Machine-learning estimates for known or invented materials (not calculations)

ML-r2SCAN+rVV10 run on TbHg(110) on LaCuOS(102) (remark: this method failed a lab check) finished: work of separation = 1.54 J m⁻²
ML-r2SCAN+rVV10 run on LiF(100) on Ga₂AsP(100) [zincblende (110)] (remark: this method failed a lab check) finished: work of separation = 0.26 J m⁻²
ML-r2SCAN+rVV10 run on TiAl(101) on CaF₂(111) (remark: this method failed a lab check) finished: work of separation = 0.64 J m⁻²
ML-r2SCAN+rVV10 run on YSe(100) on ZrS₃(001) (remark: this method failed a lab check) finished: work of separation = 1.44 J m⁻²
ML-r2SCAN+rVV10 run on KCl(100) on ZrCl₂(0001) (remark: this method failed a lab check) finished: work of separation = 0.21 J m⁻²
ML-r2SCAN+rVV10 run on WS₂(0001) on tetragonal PbTiO₃(100) (remark: this method failed a lab check) finished: work of separation = 0.46 J m⁻²
ML-r2SCAN+rVV10 run on ε-GaSe(0001) on PbTe(110) (remark: this method failed a lab check) finished: work of separation = 0.23 J m⁻²
ML-r2SCAN+rVV10 run on Im-3m Mo(110) on F-43m CdS(110) (remark: this method failed a lab check) finished: work of separation = 2.19 J m⁻²